Estimated by a model fitted to DFT

At the ML-predicted r2SCAN+rVV10 level, F-43m AlAs(110) on I-42d AgGaS2(103) shows a work of separation W_sep of 0.9 J/m^2.